Surrogate-model predictions for known or invented materials (not calculations):

When Sr5Li2H22Ru3Pt in R3m is calculated with ML-r2SCAN, the ε∞ is 4.52.
We ran ML-r2SCAN+rVV10 on bilayer LiTa2Te4 (remark: this method failed a lab check) and found that its reversible work of separation per unit interface area is 0.385 J/m2.
When ZnH21C9NO13 in Pbca, no. 61 is calculated with ML-r2SCAN+rVV10, the enthalpy of formation is -0.82 eV/atom.
We ran ML-r2SCAN with HSE06 band edges on a niobium-for-zirconium substitution in Mg4ZrN4 in P-1, no. 2 (remark: further charges may be stable) and found that its ε(0/+) − Ev is 2.40 eV.
When the PdCu3/BAs(110) interface is calculated with ML-r2SCAN, the interface energy per unit area is 1.25 J/m2.
When the (100) surface of Ag2HgAsP in Cmc21 is calculated with ML-r2SCAN+rVV10, the surface energy γ is 0.57 J/m2.
When Y4Sc2C3S3 in C2/c, no. 15 is calculated with ML-HSE06 with spin-orbit coupling where it matters, averaged at 300 K, over all directions, the HSE06 mean hole effective mass mh* is 0.38 m_e.
We ran ML-r2SCAN on a-C0.45Ti0.25Cu0.2O0.1 (density 1.880 g/cm³) (remark: a learned potential made the glass) and found that its total dielectric constant (electronic + ionic) is 17.2.
We ran ML-PBEsol+SOC on Ge3Sn in Imm2 and found that its room-temperature resistivity is 27.8 μΩ·cm.
We ran ML-r2SCAN on a-Si0.8Mg0.16La0.04O1.82 (remark: a learned potential made the glass) and found that its energy of formation is -2.94 eV/atom.
When CaPd2Zn in Pnma is calculated with ML-r2SCAN, the plasma frequency is 4.12 eV.
When a-Pb0.87La0.13O1.06 is calculated with ML-r2SCAN+rVV10 (remark: a learned potential made the glass), the elastic modulus (E) is 32.6 GPa.
When CdV/amorphous Al2O3 is calculated with ML-r2SCAN (remark: a learned potential made the glass; this method failed a lab check), the effective work function of the metal on the dielectric is 3.87 eV.
We ran ML-PBEsol on TaO in P-6m2, no. 187 and found that its predicted E_gap is 0.00 eV.
When Fr2Sn(NH2)6 in P-3 is calculated with ML-r2SCANh, the ε∞ is 2.87.
We ran ML-r2SCAN on Rb and Pb on each other's sites in CsRbPbS3 in P-1 (charge: 0) and found that its site-exchange energy for two neighboring atoms is 1.57 eV.